Machine-learning estimates, not calculations

With ML-estimated HSE06, we obtain for a complex of a N_B substitution and a vacancy on the boron site in h-BN [P63/mmc] a binding energy (positive if they attract) (between neutral defects) of 2.87 eV.
With surrogate HSE06, we obtain for the Ti_Ge-Mn_i pair in rutile GeO2 [P42/mnm] a binding energy, neutral complex from neutral partners of 0.24 eV.
Calculations on Be on Ti's site next to Sc on Ti's site in rutile TiO2 [P42/mnm] with estimated HSE06 yield a binding energy for Be_Ti(0) + Sc_Ti(-1) → Be_Ti–Sc_Ti(-1) of 0.44 eV.
Calculations on the first-neighbour pair formed by In on the Si sublattice and Hf on the Si sublattice in β-Si3N4 with ML-estimated HSE06 yield a complex binding energy with E_F at mid-gap of -0.08 eV.
Calculations on interstitial Li immediately neighbouring the C-on-O substitution in wurtzite BeO [P63mc] with ML-HSE06 yield a binding energy of the neutral pair of 6.18 eV.
Calculations on Cl on N's site next to Hf on Ga's site in wurtzite GaN [P63mc] with ML-estimated HSE06 yield a fixed-charge binding energy for Cl_N(+2) + Hf_Ga(+1) → Cl_N–Hf_Ga(+3) of -1.14 eV.
With ML-HSE06, we obtain for the first-neighbour pair formed by substitutional O on the C site and Fe at an interstitial site in 4H-SiC [P63mc] a neutral binding energy of 1.35 eV.
With ML-HSE06, we obtain for a complex of the Si-on-N substitution and the Be_i defect at nearest-neighbour separation in wurtzite AlN a binding energy (positive if they attract) (Si_N(0) + Be_i(+2) → Si_N–Be_i(+2)) of 0.84 eV.
With ML-estimated HSE06, we obtain for the Cu_i defect with the I_O substitutional defect as its nearest neighbour in bixbyite In2O3 [Ia-3] an energy lowering upon pairing, I_O(+1) + Cu_i(+2) → I_O–Cu_i(+3) of -0.57 eV.
With ML-predicted HSE06, we obtain for the Be_Si-Ga_Ge pair in SiGe, ordered as zinc blende (the real alloy is random) a binding energy at E_F = the conduction band's bottom of -1.06 eV.
With estimated HSE06, we obtain for H at an interstitial site and Sn at a site normally held by W on neighbouring sites in bulk 2H-WSe2 a neutral complex dissociation energy of 1.44 eV.
With surrogate HSE06, we obtain for O on S's site next to interstitial vanadium (V, which isn't a vacancy) in 2H-MoS2 [P63/mmc] an association energy for O_S× + vanadium_i•• -> (O_S–vanadium_i)•• (positive = bound) of 0.16 eV.
Calculations on Ta occupying one Hf site and one Co atom in an interstitial position side by side in HfO2 [Pca21] with ML-HSE06 yield a pair binding energy at total charge +4 of -0.3 eV.
With ML-predicted HSE06, we obtain for Mg substituting for Hf paired with a missing Zr atom in HfZrO4 [Pc] (an ordered alloy) a complex binding energy, Mg_Hf(-1) + v_Zr(0) → Mg_Hf–v_Zr(-1) of 1.2 eV.
Calculations on one P atom in place of a host Zn atom directly beside substitutional Ga on the Zn site in cubic ZnTe with surrogate HSE06 yield a binding energy in the neutral charge state of 1.59 eV.
With ML-predicted HSE06, we obtain for a complex of substitutional gallium on the aluminum sublattice and an iron atom at an interstitial site in θ-Al2O3 a binding energy in the neutral charge state of 0.17 eV.
With estimated HSE06, we obtain for Cd on the Ga site beside Al substituting for Ga in β-Ga2O3 a complex binding energy, Al_Ga(0) + Cd_Ga(-1) → Al_Ga–Cd_Ga(-1) of 0.05 eV.
Calculations on a single La atom replacing Ga adjacent to Sn on the Ga sublattice in zinc-blende GaP [F-43m] with ML-predicted HSE06 yield a binding energy, neutral complex from neutral partners of 0 eV.
Calculations on substitutional Li on the Y site and Ba at a site normally held by Y on neighbouring sites in cubic Y2O3 with surrogate HSE06 yield a binding energy (positive if they attract) (Ba_Y(-1) + Li_Y(-2) → Ba_Y–Li_Y(-3)) of -0.09 eV.
With ML-predicted HSE06, we obtain for Li on Zn's site next to Sc on Zn's site in wurtzite ZnO [P63mc] a binding energy (positive if they attract) (Li_Zn(-1) + Sc_Zn(+1) → Li_Zn–Sc_Zn(0)) of 0.59 eV.
With ML-estimated HSE06, we obtain for Ga on As's site next to Hf on Ga's site in zinc-blende GaAs a charge-conserving binding energy for Ga_As(-2) + Hf_Ga(+1) → Ga_As–Hf_Ga(-1) of 0.91 eV.
Calculations on a complex of Na at an interstitial site and one Si atom in an interstitial position at nearest-neighbour separation in diamond cubic Si [Fd-3m] with ML-predicted HSE06 yield a pair binding energy at total charge +3 of -0.43 eV.
With ML-estimated HSE06, we obtain for the Hf_Al substitutional defect adjacent to the Fe interstitial in zinc-blende AlAs [F-43m] a binding energy of the complex formed via Hf_Al(+1) + Fe_i(+1) → Hf_Al–Fe_i(+2) of -0.19 eV.
With ML-HSE06, we obtain for Cl on O's site next to interstitial O in hexagonal La2O3 [P-3m1] a binding energy (positive if they attract) (Cl_O(0) + O_i(-2) → Cl_O–O_i(-2)) of 0.65 eV.